{"formula": "BaZnGe", "sg": "P63/mmc", "xc": "ML-r2SCAN", "electron-phonon resistivity at 300 K [μΩ-cm]": 80}
{"formula": "Er3Lu2Ge10Ir10", "sg": "Cm", "xc": "ML-r2SCAN", "electron-phonon resistivity at 300 K [μΩ-cm]": 65}
{"formula": "Ti3ZnGa", "sg": "P-62m", "xc": "ML-r2SCAN", "electron-phonon resistivity at 300 K [μΩ-cm]": 70}
{"formula": "orthorhombic LiCaNi2Ge2", "sg": "Pmn21, no. 31", "xc": "ML-r2SCAN", "electron-phonon resistivity at 300 K [μΩ-cm]": 26}
{"formula": "BaPbGe", "sg": "P2/m", "xc": "ML-r2SCAN", "electron-phonon resistivity at 300 K [μΩ-cm]": 91}
{"formula": "orthorhombic Ba3Sc4Ni20As6P6", "sg": "Cmmm, no. 65", "xc": "ML-r2SCAN", "electron-phonon resistivity at 300 K [μΩ-cm]": 64}
{"formula": "CaPtIn", "sg": "P-62c", "xc": "ML-PBEsol with spin–orbit coupling", "electron-phonon resistivity at 300 K [μΩ-cm]": 43}
{"formula": "Fe12GeBi9As2", "sg": "Cmm2", "xc": "ML-PBEsol", "electron-phonon resistivity at 300 K [μΩ-cm]": 84}
{"formula": "tetragonal Sr16Tl4In9Ag3", "sg": "I4/mmm, no. 139", "xc": "ML-r2SCAN", "electron-phonon resistivity at 300 K [μΩ-cm]": 81}
{"formula": "hexagonal BaIn5", "sg": "P6/mmm, no. 191", "xc": "ML-r2SCAN", "electron-phonon resistivity at 300 K [μΩ-cm]": 46}
{"formula": "tetragonal V3GeAu6", "sg": "P4/nmm, no. 129", "xc": "ML-r2SCAN", "electron-phonon resistivity at 300 K [μΩ-cm]": 48}
{"formula": "SrCoN", "sg": "P213", "xc": "ML-r2SCAN", "electron-phonon resistivity at 300 K [μΩ-cm]": 40}
{"formula": "hexagonal BaPt3Ag2", "sg": "P6/mmm, no. 191", "xc": "ML-r2SCAN", "electron-phonon resistivity at 300 K [μΩ-cm]": 19}
{"formula": "Sc9In3Ni4Ag2", "sg": "Cm", "xc": "ML-PBEsol with spin–orbit coupling", "electron-phonon resistivity at 300 K [μΩ-cm]": 96}
{"formula": "cubic ScCaZn2", "sg": "Fm-3m, no. 225", "xc": "ML-r2SCAN", "electron-phonon resistivity at 300 K [μΩ-cm]": 15}
{"formula": "orthorhombic Sc2Ga3Sn3", "sg": "Pmmm, no. 47", "xc": "ML-PBEsol", "electron-phonon resistivity at 300 K [μΩ-cm]": 20}
{"formula": "orthorhombic Li2Sm2Ge3", "sg": "Cmcm, no. 63", "xc": "ML-r2SCAN", "electron-phonon resistivity at 300 K [μΩ-cm]": 63}
{"formula": "cubic LaIrCo", "sg": "P213, no. 198", "xc": "ML-PBEsol with spin–orbit coupling", "electron-phonon resistivity at 300 K [μΩ-cm]": 106}
{"formula": "SrIn5", "sg": "P6/mmm", "xc": "ML-r2SCAN", "electron-phonon resistivity at 300 K [μΩ-cm]": 36}
{"formula": "hexagonal Ra2B12HF", "sg": "P-6m2, no. 187", "xc": "ML-PBEsol", "electron-phonon resistivity at 300 K [μΩ-cm]": 19}
{"formula": "Ta2CrFeC3", "sg": "P3m1", "xc": "ML-r2SCAN", "electron-phonon resistivity at 300 K [μΩ-cm]": 73}
{"formula": "Ti4Nb5Al3", "sg": "R3m", "xc": "ML-r2SCAN", "electron-phonon resistivity at 300 K [μΩ-cm]": 127}
{"formula": "Ba8GeAs7Au8", "sg": "P63/mmc", "xc": "ML-r2SCAN", "electron-phonon resistivity at 300 K [μΩ-cm]": 91}
{"formula": "tetragonal Nb6InSi", "sg": "P-4, no. 81", "xc": "ML-r2SCAN", "electron-phonon resistivity at 300 K [μΩ-cm]": 162}
{"formula": "triclinic Y15Sc5Sb4Te4As12", "sg": "P-1, no. 2", "xc": "ML-r2SCAN", "electron-phonon resistivity at 300 K [μΩ-cm]": 35}
{"formula": "cubic La3Lu3Mg3Al2Pd", "sg": "F-43m, no. 216", "xc": "ML-r2SCAN", "electron-phonon resistivity at 300 K [μΩ-cm]": 118}
{"formula": "tetragonal Na6SnZn", "sg": "P4/mmm, no. 123", "xc": "ML-r2SCAN", "electron-phonon resistivity at 300 K [μΩ-cm]": 31}
{"formula": "monoclinic Ta2Cr2C3", "sg": "C2/m, no. 12", "xc": "ML-r2SCAN", "electron-phonon resistivity at 300 K [μΩ-cm]": 53}
{"formula": "hexagonal Ti3PdC2", "sg": "P63/mmc, no. 194", "xc": "ML-r2SCAN", "electron-phonon resistivity at 300 K [μΩ-cm]": 36}
{"formula": "orthorhombic CaNiTa2N4", "sg": "Cmcm, no. 63", "xc": "ML-r2SCAN", "electron-phonon resistivity at 300 K [μΩ-cm]": 102}
{"formula": "triclinic Al4In2Pt2Rh", "sg": "P1, no. 1", "xc": "ML-r2SCAN", "electron-phonon resistivity at 300 K [μΩ-cm]": 15}
{"formula": "tetragonal Zr2Mo", "sg": "P4/m, no. 83", "xc": "ML-PBEsol", "electron-phonon resistivity at 300 K [μΩ-cm]": 70}